Machine-learning estimates, not calculations

With ML-predicted r2SCAN, we obtain for interstitially diffusing Pt in charge state +2 in BN (zinc-blende) a migration enthalpy of 2.15 eV.